Estimated by a model fitted to DFT

B on Si's site next to Pd on C's site in 3C-SiC in F-43m was studied in ML-HSE (remark: shallow levels aren't counted), where its (0/−) CTL above the VBM equals 1.77 eV.

Within ML-HSE, Be on Zr's site next to Cu on Zr's site in monoclinic ZrO2 in P21/c (remark: shallow levels aren't counted) is found to have a (3−/4−) CTL above the VBM of 2.53 eV.

The complex formed by iron in an interstitial position and nitrogen in an interstitial position (Feᵢ–Nᵢ) in silicon was studied in ML-estimated HSE (remark: shallow levels aren't counted), where its (+/0) CTL above the VBM equals 0.55 eV.

The complex formed by a manganese dopant on a silicon site and a tin dopant on a silicon site (MnSi–SnSi) in β-silicon nitride in P6₃/m, no. 176 was studied in estimated HSE (remark: shallow levels aren't counted), where its (+/0) CTL above the VBM equals 1.25 eV.

Within estimated HSE, the complex formed by an yttrium dopant on a silicon site and fluorine in an interstitial position (Y_{Si}–Fᵢ) in α-quartz silica in P3₂21, no. 154 (remark: shallow levels aren't counted) is found to have a (2+/+) CTL above the VBM of 0.07 eV.

The complex formed by a carbon dopant on an aluminum site and a sodium dopant on an aluminum site (CAl–NaAl) in α-aluminum oxide in R-3c, no. 167 was studied in surrogate HSE (remark: shallow levels aren't counted), where its (5−/7−) CTL above the VBM equals 7.77 eV.

The complex formed by a germanium dopant on a hafnium site and a tantalum dopant on a hafnium site (GeHf–TaHf) in ordered Hf₀.₅Zr₀.₅O₂ in Pc, no. 7 (an ordered alloy) was studied in ML-estimated HSE (remark: shallow levels aren't counted), where its (−/2−) CTL above the VBM equals 4.94 eV.

The complex formed by a sodium dopant on a hafnium site and a scandium dopant on a hafnium site (NaHf–ScHf) in monoclinic hafnia in P2₁/c, no. 14 was studied in ML-estimated HSE (remark: shallow levels aren't counted), where its (−/2−) CTL above the VBM equals 1.25 eV.

Within ML-HSE, the complex formed by an oxygen dopant on a nitrogen site and the gallium self-interstitial (O_{N}–Gaᵢ) in gallium nitride (remark: shallow levels aren't counted) is found to have a (2+/+) CTL above the VBM of 2.5 eV.

The complex formed by a barium dopant on a gallium site and fluorine in an interstitial position (Ba_{Ga}–Fᵢ) in gallium arsenide was studied in estimated HSE (remark: shallow levels aren't counted), where its (−/2−) CTL above the VBM equals 0.76 eV.